Values estimated by a neural network (not first-principles results)

## sodium chromium oxide NaCr<sub>3</sub>O<sub>8</sub> (C2/m), (001) face
ML-r²SCAN+U results
estimated surface band gap: 1.93 eV

## Ba3Ge2O7 (Cmmm)
ML-r²SCAN+rVV10 and r²SCAN results
dimensionless Fröhlich coupling strength for electrons: 1.80

## intermetallic Ta<sub>6</sub>Ru<sub>5</sub>Co (C2/m)
ML-DFT (r2SCAN) results
ρ·λ: 22.2 ×10⁻¹⁶ Ω m²

## Ni<sub>4</sub>P<sub>2</sub>O<sub>9</sub> (P-3c1)
ML-r²SCAN+U results
maximum phonon wavenumber: 1037 cm^-1

## intermetallic SrScGa<sub>4</sub> (P6/mmm)
ML-DFT (r2SCAN) results
elastic stiffness constant C<sub>12</sub>: 41 GPa

## cobalt manganese fluoride CoMnF<sub>4</sub> (Cmc2<sub>1</sub>)
ML-r²SCAN+U results
first-order pressure coefficient of the electronic gap: -25 meV/GPa

## Y3TmTcNiGe (I-4m2)
ML-DFT (r2SCAN) results
DOS(E<sub>F</sub>): 0.582 per eV per atom

## MnPdCu4 (C2/m)
ML-DFT (r2SCAN) results
fractional change in magnetic moment per fractional change in volume: 0.35

## GdCuAl3 (I4mm)
ML-DFT (r2SCAN) results
reflectivity (450 nm): 56.7 %

## intermetallic U<sub>8</sub>VMo<sub>2</sub>Tc (P6mm)
ML-DFT (r2SCAN) results
imaginary dielectric function ε<sub>2</sub> (interband only) at 1 eV: 80

## HfCoZnAl (F-43m)
ML-DFT (r2SCAN) results
reflectivity (633 nm): 52.2 %

## intermetallic ScNi<sub>3</sub>Zn<sub>2</sub> (P-3m1)
ML-DFT (r2SCAN) results
ρλ along the worst axis: 12.7 ×10⁻¹⁶ Ω m²